Predictions of a model fitted to DFT for real and hypothetical materials (not calculations)

Crystal & Space group & Theory & Remark & Result \\
\hline
orthorhombic MgScGaS₄ & Pnma, #62 & ML-hybrid DFT (HSE06) & without LO-TO splitting & maximum zone-center phonon frequency (no LO-TO splitting) 416 cm-1 \\
(201)-oriented tetragonal PrPt₂Si₂ surface & P4/nmm, #129 & ML-DFT (r2SCAN) & - & WF 3.88 eV \\